A fitted model's guesses for possibly hypothetical materials.

According to ML-r2SCAN+rVV10 shifted to the HSE06 gap, C$_{10}$H$_6$BiBr$_4$O$_4$ [No. 141] has a refractive index along the c axis at 589 nm of 1.98.
At the ML-r2SCAN shifted to the HSE06 gap level, H4 Li2 Mg1 [No. 62] shows a refractive index along the c axis at 589 nm of 1.89.
According to ML-r2SCAN+rVV10 shifted to the HSE06 gap, As1 Cl6 Ge1 K1 [No. 149] has a refractive index along the c axis at 589 nm of 2.01.
At the ML-r2SCAN+rVV10 shifted to the HSE06 gap level, Rb2CdBr3F [Immm] shows a refractive index along the c axis at 589 nm of 1.75.
According to ML-r2SCAN shifted to the HSE06 gap, Cd1 O2 Zn1 [No. 31] has a refractive index along the c axis at 589 nm of 2.32.
At the ML-r2SCAN shifted to the HSE06 gap level, Li6LaSc3Se9 [P42/mcm] shows a refractive index along the c axis at 589 nm of 2.83.
According to ML-r2SCAN+rVV10 shifted to the HSE06 gap, Mn1 Ra1 S5 Sc2 [No. 140] has a refractive index along the c axis at 589 nm of 2.92.
At the ML-r2SCAN shifted to the HSE06 gap level, Ac1 Mg2 N4 V1 [No. 31] shows a refractive index along the c axis at 589 nm of 2.52.
At the ML-r2SCAN+rVV10 shifted to the HSE06 gap level, Ag3 Fr1 K2 P2 [No. 166] shows a refractive index along the c axis at 589 nm of 3.16.
At the ML-r2SCAN shifted to the HSE06 gap level, Cs3 F8 Pa1 [No. 15] shows a refractive index along the c axis at 589 nm of 1.53.
According to ML-r2SCAN+U shifted to the HSE06 gap, F7 Te1 Tl4 [No. 12] has a refractive index along the c axis at 589 nm of 2.10.
According to ML-r2SCAN shifted to the HSE06 gap, Ca1 O2 Zn1 [No. 33] has a refractive index along the c axis at 589 nm of 1.86.